None of the values below was calculated or measured; each is a machine-learned estimate of what the named method would yield. Some random noise has been added.

In this work, the binding energy (positive if they attract) (between neutral defects) for a Se$_\text{O}$-H$_\text{i}$ pair in hexagonal La$_2$O$_3$ at the ML-predicted HSE level is -0.2 eV.
Result for Pb (111)/Al-terminated Ti$_{2}$AlC (0001) (211 MAX type) with H at an areal density of 5.5 nm^-2 between film and substrate (remark: not checked against measurements), ML-predicted r²SCAN level, impurity-modified work of separation: 0.79 J m⁻².
Turning to O on S's site next to interstitial Na in 2H-WS2 (P63/mmc), the ML-predicted HSE pairing energy (positive = bound) for neutral defects amounts to 1.2 eV.
For the Ni-N pair (Ni_i–N_i) in zinc-blende SiGe (ordered alloy phase), the E_bind for neutral pair from neutral constituents (positive if bound) expected from ML-predicted HSE is 2.0 eV.
This section concerns the Ga-on-Si substitution sitting between the NbS film and the Si (100) surface (remark: an idealized interface), whose dopant segregation energy (positive if the dopant prefers the semiconductor interior to every interface site) in ML-predicted r²SCAN is about -1.29 eV.
As for the RuAl (110)/NiGe (011) (MnP type) interface with 2.1 H atoms per square nanometre (remark: this method has passed no lab check, and failed one on pairs that react), the work of separation with ML-predicted r2SCAN+rVV10 comes out at 2.7 J m⁻².
Going by ML-predicted HSE, the complex binding energy for neutral pair from neutral constituents (positive if bound) for niobium at an interstitial site adjacent to a vacant indium site in CuAu-I ordered In₀.₅Ga₀.₅As (P-4m2, ordered mixed crystal) should be 3.6 eV.
The ML-predicted HSE result for the binding energy (positive if they attract) (between neutral defects) of a Pt substitutional next to a Pt interstitial defect (Pt_Ge–Pt_i) in diamond-cubic germanium is 1.3 eV.
For the interfacial segregation energy (energy at the preferred interface site, taking the semiconductor interior as zero) of one Al atom in place of a host Si atom placed at the Mo$_{8}$P$_{5}$-on-Si (111) interface (remark: an idealized interface), ML-predicted r²SCAN yields about -1.3 eV.
Using ML-predicted r²SCAN, we find that the work of separation (relaxed separated slabs minus the joined interface, per unit area, with the impurity on its preferred side) for Cu (001) on Al$_{2}$O$_{3}$ (0001) (corundum structure) with Ti at an areal density of 6.8 nm^-2 between them (remark: not checked against measurements) is 2.5 J m⁻².
Property: binding energy Eb (energy released on pairing) for neutral pair from neutral constituents; system: Hf in an interstitial position neighboring Al-site Pd in corundum (aluminum oxide); ML-predicted HSE value: 6.8 eV.
The ML-predicted r²SCAN data give the segregation energy per atom (most stable interface position minus a position inside the semiconductor) for an interstitial Ti atom at the interface of Ge (110) with an overlayer of NiSi (remark: an idealized interface) as -2.09 eV.
The ML-predicted r2SCAN+rVV10 value of the work of separation (relaxed separated slabs minus the joined interface, per unit area, with the impurity on its preferred side) for the Ti (0001)/NbO (110) (niobium monoxide type) interface after the addition of 7.3 atoms/nm² of C (remark: this method has passed no lab check, and failed one on pairs that react) is 3.81 J m⁻².
The ML-predicted HSE value of the binding energy of the complex (neutral defects, positive = bound) for the Sb_Sn–Moᵢ pair in α-SnO (P4/nmm) is 1.3 eV.
